Surrogate-model predictions

1. Pd (100) [Fm-3m] deposited on Ir (111) [Fm-3m]: ML-predicted r2SCAN+rVV10 interface separation energy 4.26 J m-2
2. MgCu2 (110) [Fd-3m] deposited on V (110) [Im-3m]: ML-predicted r2SCAN+rVV10 interface separation energy 3.58 J m-2
3. Cu (111) [Fm-3m] deposited on Li2Te (111) [Fm-3m]: ML-predicted r2SCAN+rVV10 (remark: this method failed a lab check: work of separation) interface separation energy 0.8 J m-2
4. Fm-3m TbAs(100) on P63/mmc Be(0001): ML-predicted r2SCAN+rVV10 interface separation energy 1.41 J m-2
5. P63/mmc WSe2(0001) on I4/mmm Cs2HgO2(001): ML-predicted r2SCAN+rVV10 interface separation energy 0.26 J m-2
6. SrCN2 (01-12) [R-3m] deposited on Ba3As2O8 (01-12) [R-3m]: ML-predicted r2SCAN+rVV10 interface separation energy 1.1 J m-2
7. La4Ti3O12 (10-14) [R-3] deposited on ZrSe3 (001) [P21/m]: ML-predicted r2SCAN+rVV10 interface separation energy 0.37 J m-2
8. Nb3Si2 (111) [P4/mbm] deposited on Ti2AlN (0001) [P63/mmc]: ML-predicted r2SCAN+rVV10 interface separation energy 4.24 J m-2